1. monolayer WS2 channel with an amorphous SixGe1−xO2 (x = 0.7) dielectric: ML-r²SCAN with hybrid band edges (remark: a learned potential made the glass; this method failed a lab check) electron tunneling barrier 1.94 eV
2. amorphous Hf0.6La0.4O1.8 on monolayer MoS2: ML-r²SCAN with hybrid band edges (remark: a learned potential made the glass; this method failed a lab check) electron tunneling barrier 3.27 eV
3. GaN channel with an amorphous Sr0.6Ta0.4O1.6 dielectric: ML-r²SCAN with hybrid band edges (remark: a learned potential made the glass; this method failed a lab check) electron tunneling barrier 1.82 eV
4. AlGaAs2 channel with an amorphous Al0.8Si0.2O0.64N0.64 dielectric: ML-r²SCAN with hybrid band edges (remark: a learned potential made the glass; this method failed a lab check) electron tunneling barrier 1.16 eV